# Learned estimates of DFT results for materials that may not exist (not simulated directly)

Task: estimate the ML-r²SCAN result for Mn2Ca2N3 (C2/m, monoclinic).
Answer: formation energy -0.87 eV per atom

Task: estimate the ML-r²SCAN result for RbBeVO4 (Pc).
Answer: electron effective mass 9.5 electron masses

Task: estimate the ML-r²SCAN result for a (100) slab of Pd6MnLi5 (P-4, tetragonal).
Answer: adsorption energy of H by r2SCAN -0.63 eV

Q: What does ML-r²SCAN give for CaMg6AlSn5Pd7 (P3m1)?
A: The bulk modulus is 86 GPa.

Task: estimate the ML-r²SCAN result for a neutral vacant O site (Va_{O}) in TlH2C5O4 (P-1, triclinic) (O-rich).
Answer: formation energy 2.96 eV

Task: estimate the ML-HSE result for O vacancy in Sr6SeO5 (C2/m) (remark: further charges may be stable).
Answer: transition level above valence band (+1/0) 3.45 eV

Q: What does ML-r²SCAN give for Ru2MgLa2 (C2/c, monoclinic)?
A: The bulk modulus is 69 GPa.

Q: What does ML-r2SCAN with HSE06 band edges give for N on the Se site (N_{Se}) in ullmannite-type IrBiSe (remark: further charges may be stable)?
A: The transition level above valence band (0/-1) is 0.70 eV.

Task: estimate the ML-r²SCAN result for Bi2NaRu (P21/m).
Answer: shear modulus 17.8 GPa

Q: What does ML-r2SCAN+rVV10 give for CsRb2VTe4 (P212121)?
A: The estimated band gap is 0.94 eV.

Q: What does ML-r2SCAN+rVV10 on a learned potential's paths give for Ca migration by the vacancy mechanism in CaMg2BiAs (P3m1) (charge: 3, path: the easiest)?
A: The migration barrier is 1.35 eV.

Task: estimate the ML-r2SCAN+rVV10 result for tetragonal CaGeN2(101) on top of tetragonal ZnAs2(001) (remark: this method failed a lab check).
Answer: work of separation 1.34 J/m²